Calculated results with some random noise added

approximate HSE gives a C atom occupying an O lattice site next to a Si atom occupying an Al lattice site in alpha-aluminum(III) oxide a (-1/-3) transition level below the conduction band of 0.13 eV. approximate HSE gives Ar_i diffusion in Si (elemental silicon) (q=0) a three-dimensional migration energy of 1.26 eV. approximate HSE gives a Si atom occupying a Zr lattice site next to a Ta atom occupying a Zr lattice site in monoclinic zirconium(IV) oxide in P21/c (remark: some electrons of Si_Zr–Ta_Zr(-2) may be the host's own) a (-1/-2) double acceptor level above the valence band of 5.37 eV. approximate HSE gives Si on Al's site next to Ti on Al's site in wurtzite AlN in P63mc (remark: at or just beyond a band edge in HSE06) a (-1/-2) double acceptor level above the valence band of 5.79 eV. approximate r²SCAN gives Mo_i diffusion in hexagonal SiC (carborundum) in P63mc (4H, q=0) (remark: The lowest form's or the saddle's largest moves, in the smaller cell and then in HSE06, add up to over 0.8 Å, so HSE06's value is less sure; If the spin changes on the way, to 2 unpaired electrons, the barrier in r2SCAN could be as low as 3.34 eV) a migration barrier within the (0 0 1) plane of 3.29 eV. approximate HSE predicts that Fe on Ga's site next to S on O's site in beta-Ga2O3 in C2/m (remark: Fe_Ga–S_O(+4) may not be converged; S_O(+4) may not be converged; the host may rearrange around S_O(+4)) has an association energy (positive if bound) for Fe_Ga× + S_O•••• → (Fe_Ga-S_O)•••• of 0.38 eV. approximate HSE gives F on N's site next to Fe on Ga's site in wurtzite GaN in P63mc an association energy (positive if bound) for F_N•• + Fe_Ga× → (F_N-Fe_Ga)•• of 0.26 eV. approximate r²SCAN predicts that He migration by the interstitial mechanism in ZnSe in F-43m (zinc-blende, charge 0) has a three-dimensional migration energy of 0.42 eV. approximate HSE gives a Ta atom occupying a Hf lattice site next to a H interstitial in polar orthorhombic hafnium(IV) oxide in Pca21 an association energy (positive if bound) for neutral pair from neutral constituents of 2.45 eV. approximate HSE gives a C atom occupying a B lattice site next to a Mg atom occupying a B lattice site in cubic BN (boron nitride) in F-43m a donor ionization energy (+1/0) of 5.9 eV. approximate HSE predicts that a Ga-on-As antisite defect next to a Li interstitial in GaAs (gallium monoarsenide) has a (+1/0) donor level above the valence band of 0.08 eV. approximate HSE predicts that Mg on Si's site next to interstitial H in alpha-quartz SiO2 in P3221 has an association energy (positive if bound) for EF at midgap of 3.59 eV. approximate HSE predicts that a N atom occupying an O lattice site next to an O-site vacancy in monoclinic InGaZnO4 (indium gallium zinc oxide) in P2/m (chemically ordered alloy) (remark: N_O–v_O(+6) may not be converged; N_O(+4) may not be converged) has an association energy (positive if bound) for N_O•••• + V_O•• → (N_O-V_O)•••••• of -1.6 eV. approximate HSE predicts that an Y atom occupying a Hf lattice site next to an O-site vacancy in monoclinic ordered Hf0.5Zr0.5O2 in Pc (chemically ordered alloy) has an acceptor ionization energy (0/-1) of 4.68 eV. approximate HSE gives a Ga atom occupying an In lattice site next to a N atom occupying an O lattice site in bixbyite diindium trioxide an association energy (positive if bound) for Ga_In× + N_O× → (Ga_In-N_O)× of -0.07 eV. approximate HSE gives Sb_i diffusion in cubic CaF2 (calcium difluoride) in Fm-3m (fluorite-type, q=-1) (remark: The lowest form's or the saddle's largest moves, in the smaller cell and then in HSE06, add up to over 0.8 Å, so HSE06's value is less sure) a three-dimensional migration energy of 0.09 eV. approximate HSE gives a Sb atom occupying a Si lattice site next to a Ge-site vacancy in zinc-blende Si0.5Ge0.5 (chemically ordered alloy) (remark: Sb_Si–v_Ge(0) can rearrange into a lower defect; Sb_Si–v_Ge(-1) can rearrange into a lower defect; Sb_Si–v_Ge can rearrange into a lower defect) an acceptor ionization energy (0/-1) of 0.16 eV.